Estimates, from a fitted model

For each compound: ML-estimated bandgap [eV]; ML-estimated atomic volume [Å³]; ML-estimated formation enthalpy [eV/atom]; ML-estimated Debye θ [K]
Ga2SnTe3: 0.68, 30.4, -0.43, 188
Tl2SeCl6: 2.52, 27.1, -0.75, 147
K3CeP2: 1.15, 31.6, -0.85, 227
Zn0.85Mn0.15Ga2Se4: 2.41, 24.1, -0.79, 253
Ce2Te0.98Se0.02O2: 2.13, 21.6, -3.27, 273
Na6Cs4SiI8F6: 4.79, 31.4, -2.11, 145
Al2SnTe3: 1.27, 30.9, -0.49, 183
Ce0.97La0.03Y3S6: 1.59, 23.3, -2.40, 314